Estimates for ideal, clean interfaces

[ML-estimated r2SCAN+rVV10] PdHg(111)/CaBr₂(010) stack (remark: this method failed a lab check: work of separation): work of separation = 0.53 J/m²
[ML-estimated r2SCAN+rVV10] Fm-3m LaTe(100) on Pbca HfO2(010) (remark: this method failed a lab check: work of separation): work of separation = 1.34 J/m²
[ML-estimated r2SCAN+rVV10] Ce(111) on Sr-ended SrZrO3(010) (orthorhombic perovskite structure) (remark: this method failed a lab check: a work of adhesion's change between two substrates): work of separation = 1.34 J/m²
[ML-estimated r2SCAN+rVV10] P4/mbm Nb3Si2(100) on Fd-3m HfMo2(100): work of separation = 4.79 J/m²
[ML-estimated r2SCAN+rVV10] interface between Cu₃Au(111) and BaO(001) (remark: this method failed a lab check: a work of adhesion's change between two substrates): work of separation = 0.84 J/m²
[ML-estimated r2SCAN+rVV10] RuAl(100)/TaB₂(101̄2) stack: work of separation = 5.07 J/m²
[ML-estimated r2SCAN+rVV10] TaSb₂(101̄)/Bi(011̄2) stack: work of separation = 0.54 J/m²
[ML-estimated r2SCAN+rVV10] LaNi₂(110)/K₃OI(110) stack (remark: this method failed a lab check: work of separation): work of separation = 1.06 J/m²
[ML-estimated r2SCAN+rVV10] MgF₂(110)/PbF₂(110) stack: work of separation = 0.52 J/m²
[ML-estimated r2SCAN+rVV10] P6/mmm BaAg5(11-21) on P4/nmm InBi(102): work of separation = 1.08 J/m²
[ML-estimated r2SCAN+rVV10] interface between Pb(111) and VC(110) (remark: this method has passed no lab check, and failed one on pairs that react): work of separation = 1.96 J/m²
[ML-estimated r2SCAN+rVV10] Fddd TiGe2(001) on P41212 SiO2(101) (remark: this method failed a lab check: work of separation): work of separation = 2.2 J/m²
[ML-estimated r2SCAN+rVV10] Fm-3m Ag(100) on I41md NbP(101): work of separation = 2.24 J/m²
[ML-estimated r2SCAN+rVV10] interface between Ca(001) and NaF(110) (remark: this method failed a lab check: a work of adhesion's change between two substrates): work of separation = 0.71 J/m²
[ML-estimated r2SCAN+rVV10] interface between Pt(001) and NbB(111) (remark: this method has passed no lab check, and failed one on pairs that react): work of separation = 5.5 J/m²
[ML-estimated r2SCAN+rVV10] Sn₂S₃(001)/CdAs₂(110) stack: work of separation = 0.58 J/m²